Machine-learning estimates, not calculations

We ran estimated r2SCAN+rVV10 on TiRu(100) covered by NbGa3(001) and found that its work of interfacial separation is 4.04 J/m².

We ran estimated r2SCAN+rVV10 on InAs(100) covered by hexagonal NbN(10-10) (remark: this method failed a lab check: work of separation) and found that its work of interfacial separation is 0.54 J/m².

We ran estimated r2SCAN+rVV10 on La2O2Se(01-11) covered by MoP2(010) (remark: this method failed a lab check: work of separation) and found that its work of interfacial separation is 0.86 J/m².

When Dy2O3(110) covered by β-W(110) is calculated with estimated r2SCAN+rVV10 (remark: this method failed a lab check: work of separation), the work of interfacial separation is 2.53 J/m².

When P-62m TaN(10-10) on P42/mnm CrO2(101) is calculated with estimated r2SCAN+rVV10, the work of interfacial separation is 3.63 J/m².

When Fm-3m Ca(100) on P63/mmc NiSb(10-11) is calculated with estimated r2SCAN+rVV10, the work of interfacial separation is 2.12 J/m².

When Fm-3m Co(100) on Pm-3m NdHg(110) is calculated with estimated r2SCAN+rVV10, the work of interfacial separation is 2.9 J/m².

We ran estimated r2SCAN+rVV10 on ScPt3(100) covered by LaRu2(100) and found that its work of interfacial separation is 3.95 J/m².